Estimates, from a fitted model

Columns: ML-estimated bulk modulus [GPa]; ML-estimated Debye characteristic temperature [K]
SrYO3 = 113 430
zirconium titanium tin carbide (Zr₂Ti₃Sn₂C₃) = 161 510
Fe(ClO₃)₃ = 22.8 270
Rb4ScBO5 = 45.7 260
In0.539Nb2.82V0.18Te4 = 74 210
sodium thallium nickel fluoride (NaTlNiF₄) = 49.5 290
copper phosphide (CuP) (F-43m) = 99 330
nickel carbide (Ni₁₃C₉) = 214 460
Ni₂P₂WAu₄O₁₆ = 60 280
nickel arsenide (Ni₄As) = 176 340
intermetallic PrFe₄Bi₁₂ (Im-3) = 66 170
Al₀.₉Tl₀.₁C₁₂O₅ = 22.1 320
KCrTe2 = 35.9 210
FeAg₇P₂O₁₀ = 92 240
barium oxide (Ba₂O) = 15.9 120
intermetallic LuSnIr = 142 240
Mn₃Tl₄In₆PbSe₁₅ = 30.0 160
LiSb12Ru4 = 104 270
Ta0.7W0.3Cl4 = 13.9 140
lanthanum tungsten phosphide (LaW₂P₂) = 132 340
tantalum selenide (Ta₇Se₁₃) = 46.9 200
Ca₁₀Y₃Ta₃Co₄O₂₈ = 155 500
Cs₂Ba₄Mn₃P₂O₁₆ = 65 310
Ca₃Bi₂Cl₂O₅ = 42.8 250